- Zn$_7$P$_{10}$ in Fdd2, O-for-P substitution: ML-hybrid DFT (HSE06) (remark: further charges may be stable) ε(1+/0) − E$_v$ 1.6 eV
- junction between In$_x$Al$_{1-x}$N (x = 0.3125) and In$_{0.0625}$Al$_{0.8125}$Ga$_{0.125}$N, coherently strained to (0001)-oriented GaN: ML-HSE06 + spin-orbit coupling (remark: this method failed a lab check) valence band offset of In$_{0.3125}$Al$_{0.6875}$N with respect to In$_{0.0625}$Al$_{0.8125}$Ga$_{0.125}$N 0.4 eV
- amorphous Ge$_{26}$Nb$_{63}$Se$_{11}$: ML-r2SCAN+rVV10 (remark: a learned potential made the glass) elastic modulus (E) 136 GPa
- ThHTeBr in R3m: ML-hybrid DFT (HSE06) high-frequency dielectric constant ε$_∞$ 6.5